Machine-learning estimates, not calculations

ZrRu(110) [Pm-3m]/YSi2(103) [I4_1/amd] interface | ML-r2SCAN+rVV10 | work of separation: 3.08 J/m²
Zr(10-11) [P6_3/mmc]/Ni(100) [Fm-3m] interface | ML-r2SCAN+rVV10 | work of separation: 4.66 J/m²
Th3N4(0001) [R-3m]/Ca3VN3(010) [Cmcm] interface | ML-r2SCAN+rVV10 | work of separation: 1.13 J/m²
Sb2Se3(100) [Pnma]/CdTe(110) [F-43m] interface | ML-r2SCAN+rVV10 | work of separation: 0.21 J/m²
Ir2P(111) [Fm-3m]/HoAs(100) [Fm-3m] interface | ML-r2SCAN+rVV10 | work of separation: 2.4 J/m²
NiSb(10-10) [P6_3/mmc]/Hf3AlN(001) [Cmcm] interface | ML-r2SCAN+rVV10 | work of separation: 2.07 J/m²
CdTe(100) [F-43m]/SiC2N4(100) [Pn-3m] interface | ML-r2SCAN+rVV10 | work of separation: 1.32 J/m²
InGaO3(11-20) [P6_3/mmc]/CsCl(110) [Pm-3m] interface | ML-r2SCAN+rVV10 | work of separation: 0.65 J/m²
Nb5Se4(110) [I4/m]/FePt(101) [P4/mmm] interface | ML-r2SCAN+rVV10 | work of separation: 1.96 J/m²
Ti4O5(101) [I4/m]/NiSi2(111) [Fm-3m] interface | ML-r2SCAN+rVV10 | work of separation: 3.34 J/m²
TiB(101) [Pnma]/TaC(100) [Fm-3m] interface | ML-r2SCAN+rVV10 | work of separation: 3.44 J/m²
Al(111) [Fm-3m]/BAs(111)A [F-43m] interface | ML-r2SCAN+rVV10 (remark: this method failed a lab check: work of separation) | work of separation: 1.8 J/m²
Nb3S4(10-10) [P6_3/m]/BaTiO3(110) [P4mm] interface | ML-r2SCAN+rVV10 (remark: this method failed a lab check: work of separation) | work of separation: 1.39 J/m²
CoGe2(201) [Cmce]/BaSb2O6(10-11) [P-31m] interface | ML-r2SCAN+rVV10 (remark: this method failed a lab check: work of separation) | work of separation: 1.21 J/m²
Cu(100) [Fm-3m]/Cu2HgGeS4(001) [I-42m] interface | ML-r2SCAN+rVV10 (remark: this method failed a lab check: work of separation) | work of separation: 1.32 J/m²
MoO2(010) [P2_1/c]/SrGa4O7(100) [C2/c] interface | ML-r2SCAN+rVV10 (remark: this method failed a lab check: work of separation) | work of separation: 1.54 J/m²
Pm-3n Nb3Au(111) on R-3 SbI3(0001) | ML-r2SCAN+rVV10 (remark: this method failed a lab check: work of separation) | work of separation: 1.82 J/m²
AgBr(111) [Fm-3m]/NiBr2(0001) [R-3m] interface | ML-r2SCAN+rVV10 | work of separation: 0.25 J/m²
VH2(110) [Fm-3m]/Cu(100) [Fm-3m] interface | ML-r2SCAN+rVV10 | work of separation: 2.52 J/m²
CoSi(100) [P2_13]/Mo3B2(100) [P4/mbm] interface | ML-r2SCAN+rVV10 | work of separation: 4.31 J/m²
Ti2GaN(0001) [P6_3/mmc]/Rb2Se(110) [Fm-3m] interface | ML-r2SCAN+rVV10 (remark: this method failed a lab check: work of separation) | work of separation: 1.05 J/m²
Ba3SnO(110) [Pm-3m]/CrB4(100) [Pnnm] interface | ML-r2SCAN+rVV10 | work of separation: 1.8 J/m²
ZnO(0001)B [P6_3mc]/KPrO2(0001) [R-3m] interface | ML-r2SCAN+rVV10 | work of separation: 1.12 J/m²
NiWO4(120) [P2/c]/NaMgF3(010) [Pnma] interface | ML-r2SCAN+rVV10 | work of separation: 1.17 J/m²